Formula, Space group, Case, Functional, Remark, Result
fcc indium, -, dilute limit of P doping, ML-r²SCAN, -, impurity solution energy relative to its pure element 0.86 eV
AgMg (110) bonded to hafnium nitride (001), -, -, ML-r2SCAN+rVV10, this method failed a lab check, interface separation energy 1.84 J m⁻²
amorphous SiO2/HfO2 stack with an oxide layer whose cations are 75% dysprosium and 25% holmium, -, -, ML-r²SCAN, a learned potential made the glass; this method failed a lab check; the HfO2 is largely crystalline, ΔVth -0.374 V
a-Si0.83Zr0.17OxNy (N/(N+O) = 0.22), -, -, ML-r²SCAN, a learned potential made the glass, static dielectric constant 6.58
holmium/zinc telluride (001) contact, -, -, ML-r²SCAN, -, interfacial energy per unit area (γ_int) -1.95 J m⁻²
rhombohedral TlVCl3, "R-3, rhombohedral", -, ML-r2SCAN+rVV10, -, estimated band gap 1.92 eV
ScPt/zinc oxide (10-10) contact, -, -, ML-r2SCAN with HSE06 band edges, this method failed a lab check, n-type Schottky barrier -0.26 eV
cubic rhodium metal, "Fm-3m, cubic", dilute limit of Pd doping, ML-r²SCAN, -, impurity solution energy relative to its pure element 0.32 eV
"Ba0.5Sr0.5Hf0.75Ti0.25O3/PbTi0.5Zr0.5O3 interface, (001) orientation, at the in-plane lattice constant of La0.5Y0.5ScO3", -, -, an ML model of a dielectric-dependent hybrid with spin–orbit coupling, this method failed a lab check, VBM of Ba0.5Sr0.5Hf0.75Ti0.25O3 relative to PbZr0.5Ti0.5O3 -1.21 eV
orthorhombic La2Ga3Al, "Fmmm, orthorhombic", "pair of Ga_La and La_Ga antisite defects, charge: 0", ML-r²SCAN, -, E_f (close antisite pair) 4.36 eV
orthorhombic Bi2CoIrSe2, "P2_12_12_1, orthorhombic", -, ML-r2SCAN+rVV10, -, modulus of rigidity (G) 67 GPa
"zinc selenide/In0.625Al0.25Ga0.125P interface, (001) orientation, at the in-plane lattice constant of GaAs", -, -, ML-HSE06 with spin–orbit coupling, this method failed a lab check, VBM of ZnSe relative to In0.625Al0.25Ga0.125P -0.33 eV
monoclinic Sm3Bi2Sb, "Cc, monoclinic", -, ML-r2SCAN+D4, -, modulus of rigidity (G) 35.2 GPa
orthorhombic Rb2Pd3US6, "Fmmm, orthorhombic", for T = 300 K, ML-r²SCAN, -, kL (no isotope scattering) 1.14 W m⁻¹ K⁻¹
tetragonal CaAu2O4, "I4_1/a, tetragonal", S-for-O substitution, ML-HSE, further charges may be stable, E(+/0) - E_VBM 0.60 eV
monolayer MoSi2N4 on Ni(111), -, -, ML-r2SCAN+rVV10, -, unrelaxed W_sep 0.52 J m⁻²
tetragonal Sr4Al2HfWO12, "P4/m, tetragonal", (100) surface plane, ML-r²SCAN, -, surface energy γ 1.48 J m⁻²
Zn0.25Mg0.75Se/Al0.1875Ga0.8125As0.5625P0.4375 on Ge(001), -, -, ML-HSE06 with spin–orbit coupling, this method failed a lab check, VBM of Zn0.25Mg0.75Se relative to Al0.1875Ga0.8125As0.5625P0.4375 -1.36 eV
Y2Ru2O7, Fd-3m, -, ML-r2SCAN+U, -, estimated band gap 0.36 eV
tetragonal AgScSe2, "P-42_1m, tetragonal", -, ML-HSE, -, estimated band gap 1.48 eV
ScRh2In, P63/mmc, (10-11) surface, ML-r²SCAN, -, surface energy γ 1.46 J m⁻²
orthorhombic K4ZnCdPt2O8, "Cmcm, orthorhombic", -, ML-r²SCAN, -, effective mass of holes 3.11 m0
cubic Hf13Sc13N27, "Fm-3m, cubic", -, ML-DFT-LDA, -, ΔEf -2.20 eV/atom
I4/mmm BaO2(001) on F-43m CuBr(100), -, -, ML-r2SCAN+rVV10 with HSE06 band edges, -, VBM of BaO2 relative to CuBr -0.88 eV